Predictions of a model fitted to DFT:

| Compound | Space group | Theory | Result |
|---|---|---|---|
| Sc8FeTe4P2Pd | P2/m, monoclinic | ML-DFT-r2SCAN | smallest principal Drude plasma energy ħω_p 1.57 eV |
| Li-Y-Pt compound Li3YPt2 | C2/m, monoclinic | ML-DFT-r2SCAN | solar absorptance at zero transmittance 41.6 % |
| cobalt gallium oxide (Co3GaO) | Pm-3m, cubic | ML-DFT-r2SCAN | spin polarization at the Fermi level -55 % |
| Ba3Mg7Al2Cd8 | P-3m1 | ML-DFT-r2SCAN | interband ε2 at 0.75 eV 61 |